crystal; space group; system; method; activation energy for migration [eV]
RaZnO2; P3121; Zn migration by the vacancy mechanism, charge: 2, path: the easiest; ML-r2SCAN on a learned potential's paths; 2.26
PtMo2; I41/amd; molybdenum diffusion via vacancies, path: the easiest; ML-r2SCAN on a learned potential's paths; 1.40
LaVO4; I41/amd; La migration by the vacancy mechanism, charge: 3, path: the easiest; ML-HSE06 on a learned potential's paths; 1.92
La2GeTe4; Pnma; lanthanum diffusion via vacancies, ion charge: 1, path: the easiest; ML-HSE06 on a learned potential's paths; 1.14
Ca2GeO4; Pnma; Ca migration by the interstitial mechanism, charge: 2, path: the easiest; ML-HSE06 on a learned potential's paths; 0.53
Nb3AgO8; C2/c; silver diffusion via vacancies, ion charge: 1, path: the easiest; ML-HSE06 on a learned potential's paths; 1.14
W2N; I41/amd; nitrogen diffusion via vacancies, path: the easiest; ML-r2SCAN on a learned potential's paths; 1.98
ordered Ga0.75Al0.25; Pmmn; interstitial gallium diffusion, path: the easiest; ML-r2SCAN on a learned potential's paths; 0.09
Zn4Po2As2Cl4O11; C2/c; interstitial zinc diffusion, ion charge: 2, path: the easiest; ML-r2SCAN+rVV10 on a learned potential's paths; 0.78
BaB2S3; P32; barium diffusion via vacancies, ion charge: 2, path: the easiest; ML-r2SCAN on a learned potential's paths; 1.18
AlZn3Zr12; C2/c; interstitial aluminum diffusion, path: the easiest; ML-r2SCAN on a learned potential's paths; 0.78
Be2MnMg4; Im-3; magnesium diffusion via vacancies, path: the easiest; ML-r2SCAN on a learned potential's paths; 0.40
TiBa3O5; I4/mcm; barium diffusion via vacancies, ion charge: 2, path: the easiest; ML-HSE06 on a learned potential's paths; 1.17
GaSi; P4bm; interstitial gallium diffusion, path: the easiest; ML-r2SCAN on a learned potential's paths; 0.28
MgSe; F-43m; interstitial magnesium diffusion, ion charge: 2, path: the easiest; ML-r2SCAN+rVV10 on a learned potential's paths; 0.87
TiSn; Pnma; Sn migration by the vacancy mechanism, path: the easiest; ML-r2SCAN on a learned potential's paths; 0.49
Sc2MoN4; Pnma; Sc migration by the interstitial mechanism, charge: 2, path: the easiest; ML-r2SCAN on a learned potential's paths; 1.39
Sr2Sn; Fm-3m; Sr migration by the interstitial mechanism, charge: 2, path: the easiest; ML-r2SCAN on a learned potential's paths; 0.56
Au3Ag9Cu24U4O24; P-1; copper diffusion via vacancies, ion charge: 2, path: the easiest; ML-HSE06 on a learned potential's paths; 0.71
ReLa3B7; Cmcm; boron diffusion via vacancies, path: the easiest; ML-r2SCAN on a learned potential's paths; 2.67
OsHfNaSe2Cl3F2; R3; interstitial sodium diffusion, ion charge: 1, path: the easiest; ML-r2SCAN+rVV10 on a learned potential's paths; 0.40
CdCu2O3; Pmmn; cadmium diffusion via vacancies, ion charge: 2, path: the easiest; ML-HSE06 on a learned potential's paths; 1.08
ordered Sr0.75Ca0.25Hf0.75Zr0.25O3; Pca21; oxygen diffusion via vacancies, ion charge: -2, path: the easiest; ML-HSE06 on a learned potential's paths; 0.62
Sr2SnTiO6; Fm-3m; Sr migration by the interstitial mechanism, charge: 2, path: the easiest; ML-r2SCAN on a learned potential's paths; 1.17
Na2Mo2O5(SeO3)2; C2/c; Na migration by the vacancy mechanism, charge: 2, path: the easiest; ML-HSE06 on a learned potential's paths; 0.99
Cd4Mg(CN2)4F2; P21/c; F migration by the vacancy mechanism, charge: -1, path: the easiest; ML-HSE06 on a learned potential's paths; 1.66
TaCu3TeSe3; R3m; copper diffusion via vacancies, ion charge: 1, path: the easiest; ML-HSE06 on a learned potential's paths; 1.03
V5BaS10; P-3m1; sulfur diffusion via vacancies, path: the easiest; ML-r2SCAN on a learned potential's paths; 0.99
Zr4Fe4Si3Ni2B; Cmcm; Si migration by the interstitial mechanism, path: the easiest; ML-r2SCAN on a learned potential's paths; 1.63
C3H5CdNO2S; P212121; O migration by the vacancy mechanism, charge: -2, path: the easiest; ML-r2SCAN on a learned potential's paths; 0.99
Mn2P2O7; C2/m; Mn migration by the vacancy mechanism, charge: 2, path: the easiest; ML-r2SCAN+U on a learned potential's paths; 1.20
Sn2ZrCu2S5; Pbcn; copper diffusion via vacancies, ion charge: 2, path: the easiest; ML-HSE06 on a learned potential's paths; 0.88